Neural-network predictions for real and hypothetical materials

Pr2(CN2)3(001) surface (C2/m, No. 12); ML-r2SCAN+rVV10 (remark: 4f levels left out); ionization energy 5.66 eV
lithium arsenide Li3As (P63/mmc, No. 194), (0001) surface; ML-r2SCAN+rVV10; ionization energy 3.13 eV
RuSb12O20 (I23), (100) surface; ML-r²SCAN; ionization energy 4.23 eV
SmMoBiO6 (P21/c), (100) surface; ML-r²SCAN (remark: 4f levels left out); ionization energy 6.97 eV
Sr3SiSe5(112) surface (I4/mcm, No. 140); ML-r²SCAN; ionization energy 3.99 eV
Gd(NO3)3(0001) surface (P-3m1, No. 164); ML-r²SCAN; ionization energy 8.12 eV
Ge2SiO6 (C2/m), (20-1) surface; ML-r2SCAN+rVV10; ionization energy 8.73 eV
tantalum niobium oxide Ta2NbO8 (C2, No. 5), (10-1) surface; ML-r²SCAN; ionization energy 7.10 eV